Surrogate-model predictions

* baddeleyite-type HfO2, Fe_Hf-Li_Hf complex: ML-HSE06 stabilization energy of the pair in Fe_Hf(0) + Li_Hf(0) → Fe_Hf–Li_Hf(0) 0.67 eV
* 3C-SiC (F-43m), nearest-neighbour configuration of Cl on the C sublattice and a vacancy left by a missing Si atom: ML-estimated HSE06 binding energy of the complex formed via Cl_C(+1) + v_Si(-1) + e⁻ → Cl_C–v_Si(-1) 5.05 eV